Estimates, from a fitted model

For each compound: ML-estimated energy gap [electron volts]; ML-estimated elastic modulus E [GPa]; ML-estimated highest zone-center phonon frequency [THz]
C0.96N0.04 | 2.1 241 53.0
Ag3As0.22Sb0.78S3 | 2.0 18.6 10.4
I4OTl6 | 2.0 19.2 8.44
Hg3Li7N10NbZr3 | 2.1 162 22.6
In5S8Tl | 2.0 53 10.4
EuIn2FeAs4 | 0.48 69 7.36
Sr2FeTa0.8Nb0.2O6 | 2.3 202 25.0
Cl7Cs3Fe2 | 3.1 22.1 9.16
Mg2V6.79Mn0.21O15 | 1.8 114 30.0
K3AgSn3Se7.94S0.06 | 1.8 27.1 7.81
S7Sm4 | 2.4 104 9.96
Pb0.98Ba0.02SbO2Br | 2.7 53 16.7
Sm3InTe0.36S5.64 (Pnnm) | 1.8 84 10.3
CaO4Pr2 (Pnma) | 4.8 142 17.3
FeIn2S5Tl | 1.5 43.3 11.2
AgY0.94Sm0.06SiS4 (P21/c) | 3.0 63 16.2
AlSb0.32As0.68 | 1.8 95 11.1
K2S0.2Se0.8 | 1.9 23.4 4.88
Al4As4CdS | 2.2 91 12.7
MoS1.99Se0.01 | 1.8 95 13.8
EuGeLi2Se4 | 2.2 48.8 10.2
P0.4As0.6PdS | 1.3 92 15.1
Na2Ge0.2Si1.8Hg3Te8 | 1.2 23.0 11.7
CrPb0.98Sr0.02O4 (P21/c) | 2.3 49.2 26.7
Ca0.4Ba0.6S (Fm-3m) | 3.9 75 7.63
EuCd2Sb1.7P0.3 | 0.54 58 5.53
Mo3Nd2O12 | 3.7 73 28.2
Si0.94C0.06 | 1.0 162 19.7
BSb0.2As0.8 | 1.6 261 21.8
Li0.7Cs0.3Br | 6.9 23.6 6.95
As3Cs4SbSe7 | 1.6 19.1 8.60
P3SmZn3 | 0.59 113 9.96